Estimated by a model fitted to DFT

Crystal  Case  Functional  Activation energy for migration [eV]
4H-SiC  +1 state of mobile interstitial Ta  estimated r2SCAN  2.41